Estimates for ideal, clean interfaces

a film of fluorite-type NiSi2(111) on tetragonal Hf2Si(101) was studied in surrogate r2SCAN+rVV10, where its ideal work of separation (W_sep) equals 3.25 J/m2.
Within surrogate r2SCAN+rVV10, a film of rock-salt PaAs(100) on tetragonal Ba2CaWO6(110) (remark: this method failed a lab check: work of separation) is found to have an ideal work of separation (W_sep) of 2.2 J/m2.
a film of MAX-phase Ti2AlN(0001) on tetragonal SrWO4(001) was studied in surrogate r2SCAN+rVV10 (remark: this method failed a lab check: work of separation), where its ideal work of separation (W_sep) equals 2.02 J/m2.
P-62m Pd2Si(10-10) on P4/mbm Nb3Si2(110) was studied in surrogate r2SCAN+rVV10, where its ideal work of separation (W_sep) equals 4.15 J/m2.